ML-r2SCAN gives ScAl2N3 (Cc) (at 300 K) a percentage contribution of four-phonon processes to the scattering of heat-carrying phonons of 1.58.
ML-r2SCAN predicts that Ir2InGe2 (I4/mmm) has a speed of sound (longitudinal) of 4.09 km s⁻¹.
ML-r²SCAN+rVV10 predicts that Fe(110)/MoB2(10−14) has an interfacial distance of 1.73 Å.
ML-r2SCAN predicts that Pr3Al4W6 (P-3m1) has a bulk modulus −V(∂P/∂V) of 131 GPa.
ML-r²SCAN+rVV10 predicts that InBi3Se2S4 (P-1) has a bulk modulus −V(∂P/∂V) of 36 GPa.
ML-r2SCAN predicts that Sc3MgPd4 (I4/mmm) has a Young's modulus of 103 GPa.
ML-r2SCAN predicts that CaLaAu2Ga (P-42c) has an average volume per atom of 24.7 Å3/atom.
ML-r2SCAN predicts that Sr11Pt4 (Fm-3m) has a DOS at EF with SOC of 0.567 per eV per atom.